Note: every value here is a machine-learned estimate of the named method's result; none was calculated or measured. Some random noise has been added.

The estimated DFT-r2SCAN bulk-to-interface transfer energy (dopant energy at the best interface site minus that in the semiconductor) for substitutional In on the Si site sitting between the W film and the SiGe(001) surface (remark: an idealized interface) is about -0.7 eV.
For the interfacial dopant segregation energy of the N-on-Si substitution placed at the NbC-on-Si(001) interface (remark: an idealized interface), estimated DFT-r2SCAN yields about -2.70 eV.
Evaluating the binding energy (positive if they attract) (between neutral defects) for Cr on Ge's site next to Re on Ge's site in diamond-cubic Ge (Fd-3m) with estimated DFT-HSE06 gives 1.8 eV.
Entry for K(110) in contact with Ni2Si(100) (Co2Si type) across an interface containing 7.7e14 Cl atoms per square centimetre (remark: not checked against measurements): estimated DFT-r2SCAN impurity-modified work of separation = 0.6 J m-2.
The estimated r2SCAN+rVV10 prediction for the film-substrate work of separation (including relaxation, with the impurity remaining on the surface where it is more stable) of In(101) deposited over 8.8e14 B atoms per square centimetre on ScPO4(100) (zircon type) (remark: this method failed a lab check: a work of adhesion's change between two substrates) is 0.5 J m-2.
In the estimated DFT-r2SCAN description of the Pt_i defect at the interface of Cu on Si(110) (remark: an idealized interface), the dopant segregation energy (positive if the dopant prefers the semiconductor interior to every interface site) is -1.5 eV.
Our estimated DFT-HSE06 estimate of the complex binding energy (neutral pair from neutral constituents, isolated defects minus complex) for a Vac_{Hf}-Nb_{Hf} pair in monoclinic hafnium(IV) oxide is 4.3 eV.
